Machine-learning estimates, not calculations

Task: estimate the ML-predicted HSE06 result for the O-on-In substitution and Ga on the O sublattice on neighbouring sites in InGaZnO4 in P2/m (an ordered alloy).
Answer: neutral complex dissociation energy 4.23 eV

Task: estimate the ML-estimated HSE06 result for the Ca_B-V_As complex in cubic BAs in F-43m.
Answer: binding energy for all-neutral constituents 3.21 eV

Task: estimate the ML-predicted HSE06 result for F occupying one Te site and substitutional Ga on the Cd site side by side in zinc-blende CdTe.
Answer: stabilization energy of the pair in F_Te(+1) + Ga_Cd(+1) → F_Te–Ga_Cd(+2) -0.15 eV

Q: What does surrogate HSE06 give for a complex of calcium replacing a tungsten atom and iodine in place of one selenium atom in bulk 2H-WSe2?
A: The binding energy (attraction positive) for Ca_W(-1) + I_Se(+1) → Ca_W–I_Se(0) is 0.82 eV.

Task: estimate the estimated HSE06 result for a vacancy on the Te sublattice adjacent to the Na interstitial in ZnTe in F-43m.
Answer: neutral complex dissociation energy 0.47 eV

Q: What does ML-estimated HSE06 give for W substituting for In next to an extra, interstitial Cr atom in bixbyite In2O3 in Ia-3?
A: The pair binding energy at total charge +1 is 0.94 eV.

Task: estimate the estimated HSE06 result for a Hf_Zr substitution next to a chlorine atom at an interstitial site in zircon-type ZrSiO4.
Answer: charge-conserving binding energy for Hf_Zr(-1) + Cl_i(-1) → Hf_Zr–Cl_i(-2) 0.24 eV

Task: estimate the surrogate HSE06 result for substitutional Y on the Sn sublattice beside substitutional N on the O sublattice in rutile SnO2 in P42/mnm.
Answer: pair binding energy (N_O(+4) + Y_Sn(-1) → N_O–Y_Sn(+3)) 2.13 eV